These calculated values have been blurred a little, so none is exact

formula & space group & system & functional & result \\
\hline
4H-silicon carbide & - & complex formed by a Ge substitutional on Si and an O substitutional on C (GeSi–OC) & approximate hybrid DFT (HSE06) & (2+/+) level's depth below the conduction band minimum 1.06 eV \\
wurtzite gallium(III) nitride & - & W_i migration, charge state +2, unpaired electrons: 2 & approximate DFT (r2SCAN) & ΔEm for migration in the (0 0 1) plane 1.14 eV \\
monoclinic HfO2 & P21/c & N on O's site next to N on O's site & approximate hybrid DFT (HSE06) & (3+/2+) level relative to the valence band maximum 2.09 eV \\
diamond cubic silicon & Fd-3m, no. 227 & complex formed by an interstitial H atom and an interstitial O atom (H_i–O_i) & approximate hybrid DFT (HSE06) & pairing energy (H_i[−] + O_i[0] -> (H_i-O_i)[−], positive if bound) 0.32 eV \\
theta-aluminum oxide & - & complex formed by a Ga substitutional on Al and an interstitial H atom (Ga_Al–H_i) & approximate hybrid DFT (HSE06) & pairing energy (n-type limit, EF = Ec, positive if bound) 0.09 eV \\
monoclinic HfZrO4 (HZO) & Pc, no. 7 & complex formed by a N substitutional on O and a Sc substitutional on Hf (NO–ScHf), alloy in an ordered configuration & approximate hybrid DFT (HSE06) & pairing energy (N_O[−] + Sc_Hf[−] -> (N_O-Sc_Hf)[2−], positive if bound) -0.65 eV \\